Estimates, from a fitted model

For each compound: ML-estimated band gap [electronvolts]; ML-estimated thermal conductivity [W/(m K)]
R3m CuC0.952S0.952N0.9Br0.1, 3.79 2.08
I-42d CuAl0.1Ga0.9Te2, 1.35 4.59
Dy11Al3O25Si2, 5.96 2.28
In2Bi3Se7Cl, 1.16 0.54
Li2Ni0.06Cu0.94W2O8, 2.65 2.81
EuN2S2Si2, 2.51 4.32
Nd2Sb2C9, 1.62 12.7
EuHfS3, 1.22 1.50